Neural-network predictions for known or invented materials:

[ML-HSE06] SrNbO4 in P-1, No. 2: estimated VBM–CBM gap = 4.88 eV